Task: estimate the ML-r²SCAN result for a film of IrSr on a-HfO2, with 4.5 interfacial O atoms per nm² (remark: a learned potential made the glass; this method failed a lab check).
Answer: metal gate effective work function 3.55 eV

Q: What does an ML model of a dielectric-dependent hybrid with spin–orbit coupling give for the interface of KSb0.5Ta0.5O3 with PbHfO3 (substrate: BaSnO3(001)) (remark: this method failed a lab check)?
A: The valence band offset (first layer relative to the second layer) is -1.02 eV.

Q: What does ML-r2SCAN+rVV10 with HSE06 band edges give for β-NaFeO2-type LiGaO2(010) covered by Rh(001)?
A: The φBn is 1.86 eV.

Task: estimate the ML-HSE06 result for TiB3O6 [Pnma].
Answer: predicted bandgap energy 3.13 eV